Surrogate-model predictions

- HfO2 [Pca21], Cu_Hf-Y_Hf complex: ML-predicted HSE06 complex binding energy, Cu_Hf(-2) + Y_Hf(-1) → Cu_Hf–Y_Hf(-3) -0.06 eV